Read every value below as a machine-learned estimate of what the stated method would give, not as a calculation or measurement. Some random noise has been added.

For the neutral binding energy (referenced to the two isolated neutral defects, positive if pairing is favoured) of the nearest-neighbour configuration of the Cr-on-Si substitution and Pt substituting for Ge in SiGe, ML-HSE06 yields 0.6 eV.
The ML-r2SCAN functional places the work of separation for the K(110)-on-C-ended W2C(110) (ζ-Fe2N structure) interface carrying H at 9.2 atoms per nm² (remark: not checked against measurements) at about 1.5 J/m².
If ML-r2SCAN+rVV10 is used for a layer of Zr(0001) on a substrate of Hf-ended HfB2(0001) (aluminium diboride structure) with an amount of Zr equivalent to 0.71 ML sandwiched between them (remark: this method has passed no lab check, and failed one on pairs that react), the resulting relaxed work of separation (impurity left on the energetically preferred surface) is about 3.75 J/m2.
System: the RhO2/Si(110) heterointerface hosting Bi on the Si sublattice (remark: an idealized interface); functional: ML-r2SCAN; bulk-to-interface segregation energy: -2.4 eV.
We report the ML-r2SCAN+rVV10 film-substrate work of separation (including relaxation, with the impurity remaining on the surface where it is more stable) for the Re(0001)/Si3N4(0001) (β-silicon nitride structure) interface with 10.0 H atoms per square nanometre (remark: this method failed its lab check) as about 1.8 J/m2.
Here the dopant segregation energy for Zn occupying one Si site at an interface site in the Ta2Si/Si(001) stack (remark: an idealized interface) is given by ML-r2SCAN as -1.7 eV.
For the Se-on-Si substitution at the Li/SiGe(110) interface (remark: an idealized interface), the ML-r2SCAN interfacial segregation energy is about -2.03 eV.
Result for the Co_i defect bound to a dopant-vacancy complex of composition NV in Ge, ML-HSE06 level, incremental binding energy (separate cluster and interstitial minus the combined complex, all neutral): 3.03 eV.
ML-HSE06 neutral complex binding energy for LaAlO3 (R-3c) containing the Hf interstitial and the P-on-Al substitution as nearest neighbours: 1.9 eV.
The ML-HSE06 value of the pair binding energy (neutral charge states, negative if unbound) for the 1NN complex of a single Pd interstitial with the As-on-O substitution in orthorhombic Si2N2O is 4.4 eV.
[ML-r2SCAN] The segregation energy (energy change on moving the dopant from inside the semiconductor to its most stable interface site) for Sr5Ge3 on SiGe(001) with a single Au interstitial at the interface (remark: an idealized interface) is -3.3 eV.
This section concerns SiGe with one Sn atom in place of a host Ge atom sitting right next to interstitial W, whose pair stabilization energy (energy saved by combining two neutral defects into a neutral complex) in ML-HSE06 is about 0.37 eV.
Using ML-HSE06, we find that the pairing energy (isolated neutral defects minus neutral pair, positive if bound) for substitutional Zn and substitutional Ta on the Si site side by side in silicon is about 1.5 eV.
The ML-r2SCAN prediction for the best-site segregation energy (interface minus semiconductor interior) of the Zn interstitial at the interface of Pt2Ge on Si(001) (remark: an idealized interface) is -2.6 eV.
The ML-r2SCAN number for the bulk-to-interface transfer energy (dopant energy at the best interface site minus that in the semiconductor) of a single Mn interstitial at the interface between Pd2Ge and Si(111) (remark: an idealized interface) is -1.67 eV.
In the case of Sn on Si(110) with an extra Zr atom between lattice sites at the interface (remark: an idealized interface), the segregation energy per dopant atom from ML-r2SCAN is -3.26 eV.
The ML-r2SCAN prediction for the relaxed adhesion energy (work per area to split the interface, minimized over which surface keeps the impurity) of an overlayer of Cu(111) on TiSi-ended Mn5Si3-type Ti5Si3(0001) with 2.1 atoms/nm² of S at the buried interface (remark: not checked against measurements) is 1.5 J/m2.
